Values estimated by a neural network for known or invented materials (not calculations).

Formula; Space group; System; Theory; Remark; Result
amorphous AlTaO4 on monolayer WSe2; -; -; ML-r²SCAN with hybrid band edges; "a learned potential made the glass; this method failed a lab check"; conduction-edge offset (AlTaO₄ relative to WSe₂) 0.73 eV
triclinic C₁₂H₉Br₂FO₂S; P1̄; -; ML-HSE06; -; predicted band gap 4.26 eV
LaScSn6; P4/mmm; -; ML-r²SCAN; -; heat of formation -0.40 eV/atom
cubic Tl₆MgBr₈; Fm3̄m; -; ML-r²SCAN+rVV10; -; electron effective mass 0.41 m0
amorphous Fe₀.₅₉Co₀.₁₃B₀.₂₈ alloy; -; -; ML-r²SCAN; "a learned potential made the glass; the modulus is about 15% above a fully relaxed glass's"; E-modulus 198 GPa
Rh(111) on HfGeO4(112) (scheelite structure); -; -; ML-r²SCAN+rVV10 with HSE06 band edges; -; n-type Schottky barrier 3.10 eV
tetragonal Rb₂HgO₂(001) contacted by cubic SrTl(110); -; -; ML-r²SCAN+rVV10 with HSE06 band edges; this method failed a lab check; n-type Schottky barrier 0.48 eV
LiCoF4; I41md; -; ML-r²SCAN; -; G 38.1 GPa
a-Ga₀.₆₂Te₀.₀₇Se₀.₃₁; -; -; ML-HSE06; a learned potential made the glass; predicted E_gap (excl. tail states) 1.98 eV
triclinic NaMg₃CuS₄; P1̄; -; ML-r²SCAN; without LO-TO splitting; highest-frequency Γ mode without LO–TO splitting 391 cm⁻¹
tetragonal Mg₃MnSb₄Ru₄ (001) surface; P4₂/mnm; -; ML-r²SCAN; -; ΔE_ads(CO) at the r²SCAN level -1.13 eV
rhombohedral Ca₃NiInO₆; R3̄c; nickel–indium anti-site defect pair, charge: 0; ML-r²SCAN+U; -; swap energy ΔE_swap for two nearby atoms 0.69 eV